Rough figures, taken from calculations and perturbed at random.

Checked the approximate r2SCAN free energy of segregation to grain boundaries for aluminum in ruthenium at 600 K and got -0.71 eV.
For the lowest energy found relative to the nearest pair (charge +1, 4.36 Å apart) of the complex formed by a C vacancy defect and a N-on-C substitution (VC–NC) in β-carborundum, approximate r2SCAN yields about 0.08 eV.
Density functional theory with approximate r2SCAN (Ansatz, on VASP's structure, k points: 3) puts the shift of the electron barrier for the Al-doped a-Ti<sub>0.50</sub>(Si,Ge)0.50/Si<sub>0.5</sub>Ge<sub>0.5</sub> contact stack (wide sample 3, dopant occupying Ge site 17 in the film, next to 5 Ti, 1 Ge and 3 Si) at -0.13 eV.
For Al on Ga's site next to a vacancy of In in InGaZnO4 (P2/m, an ordered alloy) (remark: Al_Ga–v_In can rearrange into a lower defect), the binding energy (positive if they attract) (Fermi level at the conduction band's bottom) expected from approximate HSE06 is 0.06 eV.
Density functional theory with approximate PBE0 puts the transition level above valence band (+4/+3) for the complex formed by the F interstitial and a N-on-O substitution (F<sub>i</sub>–N<sub>O</sub>) in m-zirconium oxide (remark: N_O–F_i(+4) can rearrange into a lower defect; the host may rearrange around N_O–F_i(+4); N_O–F_i(+3) can rearrange into a lower defect; the host may rearrange around N_O–F_i(+3); N_O–F_i can rearrange into a lower defect) at 0.58 eV.
Based on approximate r2SCAN with HSE06 band edges, the electron barrier for a Ga/AlGaAs<sub>2</sub> (001) Schottky contact (remark: this method failed a lab check: a barrier's change between two contacts on one III–V crystal; this method failed a lab check: a barrier's change between two nitrides or other such compounds on Si or Ge) is estimated at 1.16 eV.
The entry for N migration by the vacancy mechanism in Si (Fd-3m, diamond-cubic, on Si's site, paired with a vacancy of Si, charge -1, unpaired electrons: 2) records the approximate HSE06 top of the highest hop in which the guest moves as 3.3 eV.
As for the complex formed by an O vacancy defect and a Ca-on-Y substitution (VO–CaY) in cubic yttrium(III) oxide (Ia-3), the binding energy (positive if they attract) (between neutral defects) with approximate HSE06 comes out at about 4.0 eV.
Within the approximate r2SCAN+rVV10 with HSE06 band edges approximation, the conduction offset (film less substrate) for BAs (110) [F-43m]/InSb (110) [F-43m] takes the value about 1.9 eV.
Within the approximate r2SCAN+rVV10 approximation, the work of separation for Ibam SiS2(100) on R-3m YOF(0001) takes the value about 0.4 J/m².
Approximate dielectric-dependent hybrid + spin-orbit coupling electron barrier from the first layer into the second for SrHfO3/Sr0.5Pb0.5Sn0.5Ti0.5O3 on Sr0.5Pb0.5Sn0.5Ti0.5O3(001) (remark: this method failed a lab check: barrier for electrons): -1.21 eV.
The table lists the approximate HSE06 segregation energy (from the interior of Si0.75Ge0.25) for In incorporated on Ge or Si sites at the boundary between the Si<sub>0.75</sub>Ge<sub>0.25</sub> layer and the underlying Si(110) (at a coverage of 1.19 × 10¹⁴ atoms cm⁻²) (remark: the alloy is an ordered stand-in) as 0.00 eV.
Approximate PBE0 | Sn on Hf's site next to interstitial Cu in monoclinic HfO2 (P21/c) | transition level above valence band (+3/+2) | about 1.48 eV
When B_Si in the film at the a-Ti<sub>0.33</sub>(Si,Ge)0.67/Si<sub>0.5</sub>Ge<sub>0.5</sub> interface (sample 2, site 6, neighbors: 6 Ti, 1 Ge, 1 Si) is treated with approximate r2SCAN (VASP, relaxed), the segregation energy from the bulk is about 0.38 eV.
Note on Ga on the Sb site (GaSb) in cubic gallium(III) antimonide (remark: Ga_Sb(0) may not be converged; Ga_Sb(-1) may not be converged): transition level above valence band (0/-1) with approximate HSE06 is about 0.1 eV.
With the approximate r2SCAN functional, the segregation energy at the deepest site for tellurium in silver at 800 K works out to about -0.4 eV.
Going by approximate HSE06, the energy relative to the main interface site (as an interstitial, in the interface) for O_i at the Si<sub>0.5</sub>Ge<sub>0.5</sub>/Si(110) heterointerface (at a coverage of 1.19 × 10¹⁴ atoms cm⁻²) (remark: the alloy is an ordered stand-in) should be 0.0 eV.
